Calculated results with some random noise added

approximate HSE06 hybrid DFT run on Si, complex formed by interstitial H and interstitial N finished: binding energy of the complex for neutral pair from neutral constituents (positive if bound) = 2.68 eV
approximate HSE06 hybrid DFT run on cubic Sc2O3, complex formed by Mg replacing Sc and Si replacing Sc finished: binding energy of the complex for Mg(Sc)^0 + Si(Sc)^+1 → (Mg(Sc)–Si(Sc))^+1 (positive if bound) = 0.65 eV
approximate HSE06 hybrid DFT run on rutile SnO2 in P42/mnm, #136, complex formed by In replacing Sn and In replacing Sn finished: binding energy of the complex for In(Sn)^0 + In(Sn)^+1 → (In(Sn)–In(Sn))^+1 (positive if bound) = 0.65 eV
approximate HSE06 hybrid DFT run on 4H-SiC, complex formed by P replacing C and interstitial F finished: binding energy of the complex for Fermi level at the conduction band minimum (positive if bound) = 0.73 eV
approximate HSE06 hybrid DFT run on monoclinic ZrO2, complex formed by Ge replacing Zr and an O interstitial finished: binding energy of the complex for Fermi level at the conduction band minimum (positive if bound) = 0.1 eV
approximate HSE06 hybrid DFT run on monoclinic Hf1 O4 Zr1 in Pc, #7, complex formed by interstitial H and an O interstitial, compositionally ordered alloy (remark: the host may rearrange around O_i(+2)) finished: binding energy of the complex for Fermi level at the host's own trapped hole's level (positive if bound) = -1.42 eV
approximate HSE06 hybrid DFT run on monoclinic HfO2 in P21/c, #14, complex formed by Al replacing Hf and Zr replacing Hf (remark: the host may rearrange around Al_Hf–Zr_Hf(+1); the host may rearrange around Al_Hf(+1)) finished: binding energy of the complex for Al(Hf)^+1 + Zr(Hf)^0 → (Al(Hf)–Zr(Hf))^+1 (positive if bound) = -0.01 eV
approximate HSE06 hybrid DFT run on wurtzite GaN in P63mc, Si on Ga's site next to interstitial N finished: binding energy of the complex for Si(Ga)^+1 + N(i)^+1 → (Si(Ga)–N(i))^+2 (positive if bound) = -0.62 eV
approximate HSE06 hybrid DFT run on β-Ga2O3 in C2/m, #12, complex formed by Zn replacing Ga and interstitial H finished: binding energy of the complex for Zn(Ga)^-1 + H(i)^+1 → (Zn(Ga)–H(i))^0 (positive if bound) = 0.52 eV
approximate HSE06 hybrid DFT run on As1 Ga1, complex formed by C replacing As and Cu replacing Ga finished: binding energy of the complex for C(As)^-1 + Cu(Ga)^-2 → (C(As)–Cu(Ga))^-3 (positive if bound) = -0.75 eV
approximate HSE06 hybrid DFT run on cubic C in Fd-3m, #227, complex formed by Be on a lattice site and S on a lattice site finished: binding energy of the complex for Be(C)^-2 + S(C)^+2 → (Be(C)–S(C))^0 (positive if bound) = 6.14 eV
approximate HSE06 hybrid DFT run on wurtzite AlN in P63mc, B on Al's site next to a vacancy of Al (remark: B_Al–v_Al can rearrange into a lower defect; v_Al can rearrange into a lower defect) finished: binding energy of the complex for B(Al)^0 + v(Al)^-3 → (B(Al)–v(Al))^-3 (positive if bound) = 0.47 eV
approximate HSE06 hybrid DFT run on Cd1 Te1, complex formed by In replacing Cd and a Te vacancy defect finished: binding energy of the complex for In(Cd)^+1 + v(Te)^0 → (In(Cd)–v(Te))^+1 (positive if bound) = 0.49 eV
approximate HSE06 hybrid DFT run on 2H-WSe2, complex formed by N replacing Se and a W vacancy defect (remark: N_Se–v_W(0) is lower with its parts further apart) finished: binding energy of the complex for neutral pair from neutral constituents (positive if bound) = -0.64 eV
approximate HSE06 hybrid DFT run on α-quartz SiO2 in P3221, #154, complex formed by Ga replacing Si and N replacing O finished: binding energy of the complex for Ga(Si)^-1 + N(O)^0 → (Ga(Si)–N(O))^-1 (positive if bound) = 0.09 eV
approximate HSE06 hybrid DFT run on sinoite (Si2N2O), complex formed by Al replacing Si and a N vacancy defect (remark: Al_Si–v_N(+2) can rearrange into a lower defect; Al_Si–v_N can rearrange into a lower defect; v_N(+3) can rearrange into a lower defect; v_N can rearrange into a lower defect) finished: binding energy of the complex for Al(Si)^-1 + v(N)^+3 → (Al(Si)–v(N))^+2 (positive if bound) = 2.71 eV